ML-RPBE predicts that KGaSi(0 0 1) in P4/nmm has a RPBE adsorption energy of H of 0.31 eV.
ML-RPBE gives BaNiAlSi2(11-20) in P3m1 a RPBE adsorption energy of C of 2.61 eV.
an ML model of the study of adsorption in HSE06+D4 (starting from r2SCAN's structures) predicts that La2Ru3B5(1 0 -1) in C2 has a HSE06+D4 adsorption energy of carbon of 1.69 eV.
ML-RPBE gives Tm5LiBi3(10-10) in P63/mcm a RPBE adsorption energy of H of -0.93 eV.
an ML model of the study of adsorption in HSE06+D4 (starting from r2SCAN+rVV10's structures) gives the (010) surface of Ba2LaAlPd4 in P2/c an energy of adsorption of CO from the D4-corrected HSE06 hybrid functional of -1.31 eV.
ML-RPBE predicts that the (10-10) surface of YSr4Zn in P6222 has a RPBE adsorption energy of O of -2.92 eV.
ML-RPBE gives Sb2S5(1 0 0) in C2/c a DFT-RPBE OH adsorption energy of 1.05 eV.
an ML model of the study of adsorption in HSE06 (starting from r2SCAN's structures) predicts that Cs2PbTe4(1 0 1) in Pnma has a ΔE_ads(CO) at the HSE06 level of -0.05 eV.
an ML model of the study of adsorption in HSE06+D4 (starting from r2SCAN's structures) gives Ba2OTe(0 0 1) in Cmcm an energy of adsorption of NH3 from the D4-corrected HSE06 hybrid functional of -0.79 eV.
ML-RPBE predicts that the (11-20) surface of YSr4Co12Ni6Sn2B10 in R-3m has a RPBE adsorption energy of S of -2.67 eV.
ML-DFT (r2SCAN) predicts that Mn11CoGe4(1 1 2) in Pmm2 has an energy of oxygen adsorption with the regularized-restored SCAN (r²SCAN) functional of -1.34 eV.
ML-RPBE gives the (10-10) surface of Nb2PtZn3 in P63/mmc a RPBE adsorption energy of H of -0.73 eV.